Values estimated by a neural network for possibly hypothetical materials (not first-principles results).

Compound, Symmetry, System, Method, Remark, Result
VSn2/GaN(000-1) stack, -, -, ML-r2SCAN with HSE06 band edges, this method failed a lab check, Ec − EF at the interface 1.52 eV
beta-bismuth niobate, -, -, ML-HSE06, -, high-frequency relative permittivity 5.37
hexagonal In3Dy4TlSe8, "P-6m2, hexagonal", Cd_i, "an ML model of the study of a defect (r2SCAN+rVV10, against HSE06's band edges)", further charges may be stable, ΔEf of the defect at midgap under optimal growth conditions for its formation 1.72 eV
monoclinic GaSr3Sb3, "P21/c, monoclinic", -, ML-r2SCAN+rVV10, -, heat of formation -1.05 eV per atom
BaMgSnS3, P21/m, -, ML-r2SCAN+rVV10, without LO-TO splitting, top zone-centre optical mode 370 1/cm
Be2Hf3O8, C2, temperature: 300, ML-r2SCAN, -, "directionally averaged lattice thermal conductivity κl at 300 K for a monoisotopic composition (Peierls–Boltzmann equation, r2SCAN) 8.4 W/m-K"
Na3FeCuMoF11, P-1, -, ML-r2SCAN+U, -, incompressibility 57 GPa
(010)-oriented orthorhombic WMg2S5 surface, "Cmcm, orthorhombic", from the bulk band edges, ML-r2SCAN, -, IP 6.24 eV
rhombohedral Al4RhYGe2, "R-3m, rhombohedral", -, ML-r2SCAN, -, ωp 3.77 eV
(011)-oriented orthorhombic PbAg2O3 surface, "P212121, orthorhombic", -, ML-r2SCAN, -, IP 5.68 eV
YIn/Si(111) stack, -, -, ML-r2SCAN with HSE06 band edges, this method failed a lab check, Ec − EF at the interface 0.31 eV
orthorhombic RhNaGeO4, "Pmmn, orthorhombic", -, ML-r2SCAN, -, mh* 3.9 m_e
(151)-oriented orthorhombic MoAcN2 surface, "Cmmm, orthorhombic", -, ML-r2SCAN, -, surface energy σ 1.21 J/m²
interface of ZnMgSe (Zn fraction 0.8125) with GaAs (substrate: GaSb(110)), -, -, ML-HSE06+SOC, this method failed a lab check, valence band offset of Zn0.8125Mg0.1875Se with respect to GaAs -1.08 eV
Ga-jadeite (GaNaSi2O6), -, -, ML-r2SCAN+rVV10, -, mh* 4.1 m_e
monoclinic FeLi2F5, "C2/c, monoclinic", at a temperature of 300 K, ML-r2SCAN+U, -, lattice thermal conductivity κl in the absence of isotopic disorder 2.11 W/m-K